Output of a DFT surrogate for real and hypothetical materials (not first-principles results)

amorphous Te46Ba38Zr16 oxide by ML-r2SCAN+rVV10 (remark: a learned potential made the glass) -> mean bond length 2.405 Å
amorphous Si76Sr13P11 oxynitride with 71% N by ML-r2SCAN+rVV10 (remark: a learned potential made the glass) -> mean bond length 1.922 Å